Properties predicted by machine learning for possibly hypothetical materials (not calculations)

## RaAg₂MnV₂O₈ (P3̄)
ML-r2SCAN+U results
elastic anisotropy (universal index): 0.247

## intermetallic Mg₃Al₅ (I4/mmm)
ML-r2SCAN results
elastic anisotropy (universal index): 0.146

## intermetallic Ta₃Mn₆NbFe₂ (Fm3̄m)
ML-r2SCAN results
elastic anisotropy (universal index): 0.181

## intermetallic YGa₂Al (C2/m)
ML-r2SCAN results
elastic anisotropy (universal index): 0.275